Rough figures, taken from calculations and perturbed at random

[approximate HSE06] α-quartz SiO2, S interstitial [-2]: migration barrier (along [0 0 1]) = 0.89 eV
[approximate HSE06] α-Al2O3, C occupying one Al site next to Ti occupying one Al site (remark: C_Al–Ti_Al(0) has rearranged away from the named sites): binding energy (positive if they attract) (between neutral defects) = 1.02 eV
[approximate HSE06] BN (space group P63/mmc), +2 state of interstitially diffusing Si, hexagonal: migration barrier (within the (0 0 1) plane) = 0.66 eV
[approximate r2SCAN] InGaZnO4 (space group P2/m), Ge_i carrying total charge +2, ordered crystalline: migration barrier (along [0 1 0]) = 1.87 eV
[approximate HSE06] diamond-cubic Ge, Si atom occupying a Ge site paired with a F interstitial: ε(+1/-1) above the valence band maximum = 0.18 eV
[approximate HSE06] w-AlN, Zn occupying one Al site and one Be atom in place of a host Al atom side by side: (0/-1) level measured from the valence band maximum = 1.21 eV
[approximate HSE06] β-Si3N4, Ti atom occupying a Si site beside B substituting for Si: binding energy of the -1 complex = -0.17 eV
[approximate HSE06] bixbyite In2O3, Ge occupying one In site immediately neighbouring N occupying one O site: charge-conserving binding energy for Ge_In(+1) + N_O(-1) → Ge_In–N_O(0) = 0.88 eV